Machine-learning estimates for possibly hypothetical materials (not calculations):

| crystal | symmetry | case | theory | E_vac − E_VBM [eV] |
|---|---|---|---|---|
| Pb6WO6(BO3)2 | Cmcm | (010)-oriented surface | ML-r2SCAN+rVV10 | 5.23 |
| La3NaSnS7 | P6_3 | (10-10)-oriented surface | ML-r2SCAN meta-GGA | 5.38 |
| Zn2SbI | I-42d | (103)-oriented surface | ML-r2SCAN meta-GGA | 5.19 |
| ZnMoS4 | P2/c | (010)-oriented surface | ML-r2SCAN+rVV10 | 5.69 |